Approximate values from a learned model for possibly hypothetical materials (not calculations)

ML-r2SCAN+rVV10 gives a (100) slab of Co2TaTe3 [P21/m, monoclinic] a surface energy per unit area of 0.2 J m⁻².
ML-r2SCAN+rVV10 predicts that In6SnTi2 [Amm2, orthorhombic] has an estimated VBM–CBM gap of 0.0 eV.
ML-r2SCAN predicts that Ta14NbW [Cmmm, orthorhombic] has an incompressibility of 206 GPa.
ML-r2SCAN predicts that Ca6Pd2PtAu3 [Cmmm, orthorhombic] has an incompressibility of 60 GPa.
ML-r2SCAN gives a-Ge0.06Sb0.36S0.58 (remark: a learned potential made the glass) a static dielectric constant of 17.
ML-HSE06 gives AlPSe4 [I-4, tetragonal] an estimated VBM–CBM gap of 2.4 eV.
ML-r2SCAN+rVV10 predicts that Sn(NH3)2Cl2 [C2/m] has a conduction-band effective mass of 0.7 mₑ.
ML-HSE06 gives a (100) slab of Na2MoO3S [C2/m, monoclinic] (from the bulk band edges) an ionization energy of 5.9 eV.
ML-HSE06 + SOC predicts that the interface of Zn0.8125Mg0.1875O with Ga0.4375Al0.5625N grown on Al0.1875Ga0.8125N(10−10) (remark: this method failed a lab check) has a CBM of the second layer relative to the first layer of 0.7 eV.
ML-r2SCAN predicts that Ta5VTc5OsN9 [C2/m, monoclinic] has an estimated VBM–CBM gap of 0.0 eV.
ML-r2SCAN gives a neutral Sr vacancy in Sr2Ag6N [P-3m1] (Sr-rich) a formation energy of 3.1 eV.
ML-r2SCAN gives a (11-20) slab of InPo [R3m, rhombohedral] an E_vac − EF of 4.4 eV.